Machine-learning estimates, not calculations

wurtzite AlN (space group P63mc), Re on Al's site next to Sc on Al's site / ML-HSE06 (remark: shallow levels aren't counted) / trap depth E_c − E_t (+2/+1): 3.48 eV
Si, complex formed by a single vacancy and a cobalt interstitial defect / ML-estimated HSE06 / complex binding energy (energy released on pairing) for n-type limit, E_F = E_c: 2.01 eV
molybdenite (MoS2) (space group P6_3/mmc), complex formed by a magnesium atom occupying a molybdenum lattice site and a magnesium atom occupying a molybdenum lattice site / ML-predicted HSE06 / complex binding energy (energy released on pairing) for neutral pair from neutral constituents: 1.48 eV
HfZrO4 (space group Pc), Ag on Zr's site next to Ga on Zr's site, an ordered alloy / surrogate HSE06 (remark: shallow levels aren't counted) / trap level E_t − E_v (-2/-3): 1.87 eV